C3H3NOS2 (P21/c), at a temperature of 300 K by ML-DFT (r2SCAN) => tunnelling percent of conductivity 20.0
Be4P2S (Pmmm), at a temperature of 300 K by ML-r²SCAN+rVV10 => tunnelling percent of conductivity 2.8
CsFeGe2O6 (I41/a), at a temperature of 300 K by ML-r²SCAN+U => tunnelling percent of conductivity 21.9
LaOF (P63/mmc), at 300 K by ML-DFT (r2SCAN) => tunnelling percent of conductivity 4.8
N10Nb2Pa3Te5Y5 (R3m), at a temperature of 300 K by ML-DFT (r2SCAN) => tunnelling percent of conductivity 3.6
Bi3Ga5MnO14 (P321), at a temperature of 300 K by ML-r²SCAN+U => tunnelling percent of conductivity 31.6
Bi2SO6 (P21/c), at 300 K by ML-DFT (r2SCAN) => tunnelling percent of conductivity 23.6
CaHfLu2O6 (R3), at a temperature of 300 K by ML-DFT (r2SCAN) => tunnelling percent of conductivity 2.8
Ac2O7Ti2 (P21), at a temperature of 300 K by ML-DFT (r2SCAN) => tunnelling percent of conductivity 31.2
CdCoFe6O13Pd (F-43m), at a temperature of 300 K by ML-r²SCAN+U => tunnelling percent of conductivity 5.6
Fr2CdFe(CN)6 (Pm), at 300 K by ML-DFT (r2SCAN) => tunnelling percent of conductivity 35.7
Cl6MoZn2 (P42/mnm), at a temperature of 300 K by ML-r²SCAN+U => tunnelling percent of conductivity 16.4